{"formula": "SeTe7Zn8 (001)", "sg": "P-42m", "xc": "ML-r²SCAN+rVV10", "VBM depth below vacuum [eV]": 5.39}